Estimates from a network trained on simulations for possibly hypothetical materials

With ML-r²SCAN+rVV10 with HSE06 band edges, we obtain for C on As's site in As2Se3 (C2/m) (in the growth that favours it most) (remark: further charges may be stable) a formation energy with Fermi level in mid gap of 2.3 eV.

Calculations on a substitutional C impurity at the Ba site in NaBaRhH₆ (F4̄3m, cubic) (in the growth that favours it most) with ML-r²SCAN with HSE06 band edges (remark: further charges may be stable) yield a formation energy with Fermi level in mid gap of 3.7 eV.

With an ML model of the study of a defect (r²SCAN, against HSE06's band edges, with one trapped carrier's self-interaction removed), we obtain for a substitutional In impurity at the Si site in Ca₃Si₂O₇ (tricalcium disilicate) (P2₁/c, monoclinic) (remark: further charges may be stable) a defect's formation energy in mid-gap, under the growth that favours it of 1.7 eV.

Calculations on a substitutional Mg impurity at the Sc site in BiScS₃ (P2₁/m, monoclinic) (in the growth that favours it most) with ML-r²SCAN+rVV10 with HSE06 band edges (remark: further charges may be stable) yield a formation energy with Fermi level in mid gap of 0.1 eV.

With ML-r²SCAN with HSE06 band edges, we obtain for Eu on In's site in Cu2InGaS4 (I-4) (in the growth that favours it most) (remark: further charges may be stable) a formation energy with Fermi level in mid gap of 1.2 eV.

Calculations on a substitutional S impurity at the N site in K₅Au(CN)₄ (R3m, rhombohedral) with an ML model of the study of a defect (r²SCAN+rVV10, against HSE06's band edges) (remark: further charges may be stable) yield a defect's formation energy in mid-gap, under the growth that favours it of 2.8 eV.

With ML-r²SCAN+rVV10 with HSE06 band edges, we obtain for interstitial H in Ca3Sn2P4 (P21/c) (in the growth that favours it most) (remark: further charges may be stable) a formation energy with Fermi level in mid gap of 1.2 eV.

Calculations on antisite Au on the Ra sublattice in Ra₄NaAuO₆ (Cmcm, orthorhombic) (in the growth that favours it most) with ML-r²SCAN with HSE06 band edges (remark: further charges may be stable) yield a formation energy with Fermi level in mid gap of 1.8 eV.

Calculations on a substitutional S impurity at the Si site in Si₃N₄ (silicon nitride) (P6₃/m, hexagonal) with an ML model of the study of a defect (r²SCAN, against HSE06's band edges) (remark: further charges may be stable) yield a defect's formation energy in mid-gap, under the growth that favours it of 6.9 eV.

With ML-r²SCAN with HSE06 band edges, we obtain for Li on Cd's site in Ag2CdGeS4 (I-42m) (in the growth that favours it most) (remark: further charges may be stable) a formation energy with Fermi level in mid gap of 0.1 eV.

Calculations on a substitutional F impurity at the O site in BaC₄O₄ (barium squarate) (I4/mcm, tetragonal) (in the growth that favours it most) with ML-r²SCAN with HSE06 band edges (remark: further charges may be stable) yield a formation energy with Fermi level in mid gap of 2.4 eV.

With ML-r²SCAN with HSE06 band edges, we obtain for an interstitial H atom in Ba₃Ca₄O₇ (Immm, orthorhombic) (in the growth that favours it most) (remark: further charges may be stable) a formation energy with Fermi level in mid gap of 0.5 eV.

Calculations on a substitutional Ni impurity at the O site in K₂Pb(SO₄)₂ (potassium lead sulfate) (R3̄m, rhombohedral) (in the growth that favours it most) with ML-r²SCAN with HSE06 band edges (remark: further charges may be stable) yield a formation energy with Fermi level in mid gap of 2.7 eV.

Calculations on a substitutional Br impurity at the O site in Zn₄V₂O₉ (P2₁, monoclinic) (in the growth that favours it most) with ML-r²SCAN with HSE06 band edges (remark: further charges may be stable) yield a formation energy with Fermi level in mid gap of 1.1 eV.

With ML-r²SCAN with HSE06 band edges, we obtain for Mg on Li's site in Li2W2O7 (P-1) (in the growth that favours it most) (remark: further charges may be stable) a formation energy with Fermi level in mid gap of -0.4 eV.

With ML-r²SCAN+rVV10 with HSE06 band edges, we obtain for a substitutional O impurity at the As site in CdGeAs₂ (cadmium germanium arsenide) (I4̄2d, tetragonal) (in the growth that favours it most) (remark: further charges may be stable) a formation energy with Fermi level in mid gap of 1.7 eV.

Calculations on an interstitial N atom in Be₂C (beryllium carbide) (Fm3̄m, cubic) (in the growth that favours it most) with ML-r²SCAN with HSE06 band edges (remark: further charges may be stable) yield a formation energy with Fermi level in mid gap of 6.2 eV.

With ML-r²SCAN with HSE06 band edges, we obtain for antisite In on the O sublattice in Lu₆In₅SbO₁₈ (P1, triclinic) (in the growth that favours it most) (remark: further charges may be stable) a formation energy with Fermi level in mid gap of 4.8 eV.

With an ML model of the study of a defect (r²SCAN, against HSE06's band edges), we obtain for an interstitial H atom in ZrO₂ (zirconium dioxide) (Pca2₁, orthorhombic) (remark: further charges may be stable) a defect's formation energy in mid-gap, under the growth that favours it of 1.0 eV.

Calculations on interstitial Ag in HoAgSe2 (Cmc21) (in the growth that favours it most) with ML-r²SCAN with HSE06 band edges (remark: further charges may be stable) yield a formation energy with Fermi level in mid gap of 0.8 eV.

With ML-r²SCAN+rVV10 with HSE06 band edges, we obtain for an interstitial H atom in GeTe (germanium telluride) (R3m, rhombohedral) (in the growth that favours it most) (remark: further charges may be stable) a formation energy with Fermi level in mid gap of 1.8 eV.

Calculations on a substitutional As impurity at the P site in ZnP₂ (zinc diphosphide) (P2₁/c, monoclinic) (in the growth that favours it most) with ML-r²SCAN with HSE06 band edges (remark: further charges may be stable) yield a formation energy with Fermi level in mid gap of 0.1 eV.

With ML-r²SCAN+rVV10 with HSE06 band edges, we obtain for Al on In's site in Cu2InAlS4 (I-4) (in the growth that favours it most) (remark: further charges may be stable) a formation energy with Fermi level in mid gap of 0.0 eV.

With ML-r²SCAN+rVV10 with HSE06 band edges, we obtain for antisite Se on the Zn sublattice in Zn₃Ga₂Se₆ (R3, rhombohedral) (in the growth that favours it most) (remark: further charges may be stable) a formation energy with Fermi level in mid gap of 1.5 eV.

With ML-r²SCAN with HSE06 band edges, we obtain for a substitutional vanadium impurity at the Y site in Y₂SiO₅ (YSO) (C2/c, monoclinic) (in the growth that favours it most) (remark: further charges may be stable) a formation energy with Fermi level in mid gap of 1.1 eV.

Calculations on a substitutional O impurity at the P site in Ti₂Ni₂GaP (I4̄2d, tetragonal) (in the growth that favours it most) with ML-r²SCAN with HSE06 band edges (remark: further charges may be stable) yield a formation energy with Fermi level in mid gap of 4.7 eV.

Calculations on Sn on N's site in AlN (P63mc) with an ML model of the study of a defect (r²SCAN, against HSE06's band edges) (remark: further charges may be stable) yield a defect's formation energy in mid-gap, under the growth that favours it of 7.2 eV.

Calculations on antisite Tl on the Ti sublattice in Tl₂Ti₄O₉ (I2₁3, cubic) (in the growth that favours it most) with ML-r²SCAN with HSE06 band edges (remark: further charges may be stable) yield a formation energy with Fermi level in mid gap of 1.0 eV.

Calculations on an Os vacancy in Os₂Si₃ (osmium sesquisilicide) (P4̄c2, tetragonal) (in the growth that favours it most) with ML-r²SCAN with HSE06 band edges (remark: further charges may be stable) yield a formation energy with Fermi level in mid gap of 1.9 eV.

With an ML model of the study of a defect (r²SCAN+rVV10, against HSE06's band edges), we obtain for N on O's site in PbO (Pbcm) (remark: further charges may be stable) a defect's formation energy in mid-gap, under the growth that favours it of 2.6 eV.

With ML-r²SCAN+rVV10 with HSE06 band edges, we obtain for antisite S on the Sb sublattice in RbSbS₂ (P1̄, triclinic) (in the growth that favours it most) (remark: further charges may be stable) a formation energy with Fermi level in mid gap of 0.6 eV.

Calculations on Ag on K's site in KNbAg2GePdSe7 (P-1) (in the growth that favours it most) with ML-r²SCAN+rVV10 with HSE06 band edges (remark: further charges may be stable) yield a formation energy with Fermi level in mid gap of 0.5 eV.